Machine-learned estimates follow: all values approximate what the named method would give, and none is a calculation or measurement. Some random noise has been added.

Turning to a Mn–Mo defect pair (Mn_Ge–Mo_i) in Ge, the ML-estimated HSE06 hybrid DFT association energy for neutral defects (energy released on pairing) amounts to 2.52 eV.
As for Co at an interstitial site adjacent to H at an interstitial site in cassiterite (SnO2), the binding energy (positive if they attract) (between neutral defects) with ML-estimated HSE06 hybrid DFT comes out at 0.5 eV.
In this work, the relaxed work of separation for Ti(0001) on Ti-terminated Ti5Si3(10-11) with 6.6e14 Cl atoms per square centimetre where the two meet (remark: not checked against measurements) at the ML-estimated r2SCAN meta-GGA level is 0.9 J/m².
For Sn (white tin) on Si(111) with Ge on a host lattice site at the interface (remark: an idealized interface), ML-estimated r2SCAN meta-GGA gives the bulk-to-interface transfer energy (dopant energy at the best interface site minus that in the semiconductor) as about 0.3 eV.
Going by ML-estimated r2SCAN meta-GGA, the dopant segregation energy for an extra Na atom between lattice sites at the interface between LaB6 (relaxed from COD 2104747) and Si(111) (remark: an idealized interface) should be about -0.48 eV.
In this work, the relaxed work of adhesion for Pd2Si(10-11) covered first with an amount of Cl equivalent to 1/4 ML and then with W(110) (remark: this method has passed no lab check, and failed one on pairs that react) at the ML-estimated r²SCAN+rVV10 level is 1.70 J/m².
Note that the ML-estimated HSE06 hybrid DFT incremental interstitial binding energy for interstitial Ru trapped by the S3V cluster in diamond-cubic Ge (Fd-3m) (remark: all defects neutral) is 2.0 eV.
Applied to a single H interstitial held at the vacancy-dopant cluster Se4V in diamond-cubic germanium (remark: all defects neutral), ML-estimated HSE06 hybrid DFT gives the binding energy of the added interstitial as 0.71 eV.
The ML-estimated r²SCAN+rVV10 result for the work of separation after relaxation of an overlayer of Cr(110) on B-terminated ScB2(11-21) with 7.2 atoms/nm² of N at the buried interface (remark: this method has passed no lab check, and failed one on pairs that react) is about 3.8 J/m².
The ML-estimated r2SCAN meta-GGA number for the best-site segregation energy of the Zr_i defect at the interface of Ge(110) with an overlayer of Mo3Si (remark: an idealized interface) is -3.0 eV.
Here the interfacial dopant segregation energy for the amorphous La2O3/Ge(001) interface with the Ag interstitial (remark: an idealized interface; a learned potential made the glass) is given by ML-estimated r2SCAN meta-GGA as -1.5 eV.
The ML-estimated HSE06 hybrid DFT value of the E_bind for neutral defects (positive = bound) for a pair made of a Ti interstitial and a Ni interstitial in Ge is about 1.0 eV.
For Rh(111) bonded to α-silicon nitride-structured Si3N4(0001) with B at 5.8 atoms per nm² in between (remark: not checked against measurements), ML-estimated r2SCAN meta-GGA gives the relaxed work of separation (cost per unit area of detaching the film, with the impurity on the more favourable face) as 2.8 J/m².
In this work, the binding energy of the complex for neutral defects (isolated defects minus complex) for the (Cr_i + C_Ca) complex in CaF2 (calcium fluoride) (Fm-3m, #225) at the ML-estimated HSE06 hybrid DFT level is 5.3 eV.
Within the ML-estimated r2SCAN meta-GGA approximation, the segregation energy (energy change on moving the dopant from inside the semiconductor to its most stable interface site) for an extra Cl atom between lattice sites placed at the Ta (bcc)-on-Si(110) interface (remark: an idealized interface) takes the value about -3.4 eV.
ML-estimated HSE06 hybrid DFT predicts the pairing energy (neutral pair from neutral constituents, positive = bound) for a substitutional silver impurity at the molybdenum site adjacent to an interstitial aluminum atom in molybdenite (MoS<sub>2</sub>) (P6<sub>3</sub>/mmc) to be 2.1 eV.
For the relaxed separation energy per unit area for Cd(0001)/LiTaO3(11-20) with 6.2 atoms of N per square nanometre between film and substrate (remark: not checked against measurements), the ML-estimated r2SCAN meta-GGA value is about 0.8 J/m².
If ML-estimated r2SCAN meta-GGA is used for the Ru(0001)/B-terminated ZrB2(0001) boundary decorated with an amount of B equivalent to 1/2 ML (remark: not checked against measurements), the resulting relaxed work of separation (impurity left on the energetically preferred surface) is 3.27 J/m².
